All results below come from a machine-learned surrogate that estimates what the named method would give; none is a calculation or measurement. Some random noise has been added.

Turning to Cu(111) on orthorhombic perovskite-type NaTaO3(010) with 5.6 F atoms per square nanometre trapped beneath the film (remark: not checked against measurements), the ML-estimated r2SCAN relaxed separation work (lower of the values for leaving the impurity on the film or on the substrate) amounts to 0.6 J/m².
The table lists the ML-estimated r2SCAN relaxed interfacial work of separation for CuAu(101) on rutile-type SnO2(101) with O at a dose of 8.8e14 cm^-2 trapped beneath the film (remark: not checked against measurements) as 1.0 J/m2.
Method: ML-estimated r2SCAN+rVV10; property: film-substrate work of separation (including relaxation, with the impurity remaining on the surface where it is more stable); structure: the Au(001)/NiSi(011) (MnP structure) interface with Al at an areal density of 8.1 nm^-2 (remark: this method has passed no lab check, and failed one on pairs that react); value: 2.27 J/m².
For the relaxed film-substrate work of separation of a layer of In(101) on a substrate of Ni2Si(210) (Co2Si structure) with B at 4.0 atoms per nm² sandwiched between them (remark: not checked against measurements), ML-estimated r2SCAN yields 1.3 J/m².
If you need the interfacial work of separation (both surfaces relaxed, impurity retained by the one that binds it more strongly) for CuAu(101) bonded to Ta2C(01-11) (anti-CdI2 structure) with H at a dose of 1.1e15 cm^-2 in between (remark: this method has passed no lab check, and failed one on pairs that react), ML-estimated r2SCAN+rVV10 gives about 2.0 J/m2.
